Surrogate-model predictions

Crystal & Functional & Remark & Work of separation per unit area [J m-2] \\
\hline
P-6m2 ZrTe(10-11) on Pm-3n Mo3Si(100) & ML-r²SCAN+rVV10 & - & 3.33 \\
Mg(0001)/BaO2(001) junction & ML-r²SCAN+rVV10 & this method failed a lab check: work of separation & 5.26 \\
hexagonal MoS2(0001)/K3P(0001) junction & ML-r²SCAN+rVV10 & - & 0.51 \\
NiGe(001)/CuGaO2(11-20) junction & ML-r²SCAN+rVV10 & this method failed a lab check: work of separation & 1.38 \\
TiC(100)/Pt(111) junction & ML-r²SCAN+rVV10 & - & 3.64 \\
Li2Te(111)/SrWO4(112) junction & ML-r²SCAN+rVV10 & - & 0.54 \\
TiRe(111)/HoRh(110) junction & ML-r²SCAN+rVV10 & - & 3.65 \\
Fm-3m Co2MnSi(111) on C2/m In2Ge2O7(110) & ML-r²SCAN+rVV10 & this method failed a lab check: work of separation & 2.21 \\
R-3m RbHoSe2(10-14) on R-3m RbErS2(10-14) & ML-r²SCAN+rVV10 & - & 0.95 \\
Tl2PtCl6(110)/MgBr2(0001) junction & ML-r²SCAN+rVV10 & - & 0.15 \\
Ag2F(10-10)/ZrRh3(110) junction & ML-r²SCAN+rVV10 & - & 3.05 \\
P63/mmc AgCoO2(0001) on R-3 CaPdF6(01-12) & ML-r²SCAN+rVV10 & - & 1.42 \\
P-6m2 InSe(0001) on P-3m1 AgScSe2(0001) & ML-r²SCAN+rVV10 & - & 0.6 \\
Re(0001)/ScGe(001) junction & ML-r²SCAN+rVV10 & - & 3.23 \\
HoS(100)/Bi2TeO5(100) junction & ML-r²SCAN+rVV10 & this method failed a lab check: work of separation & 1.68 \\
In(110)/tetragonal MoO2(101) junction & ML-r²SCAN+rVV10 & - & 1.25 \\